Surrogate-model predictions for materials that may not exist (not calculations)

compound  method  remark  per-atom formation energy [eV/atom]
amorphous In90Y10 oxide  ML-r²SCAN+rVV10  a learned potential made the glass  -2.0
amorphous Pb62Ir38 oxide  ML-r²SCAN+rVV10  a learned potential made the glass  -1.2
amorphous Hf78Cu14Al8 oxide  ML-r²SCAN+rVV10  a learned potential made the glass  -3.5
a-Sn0.51In0.27Al0.22Ox  ML-r²SCAN+rVV10  a learned potential made the glass  -2.0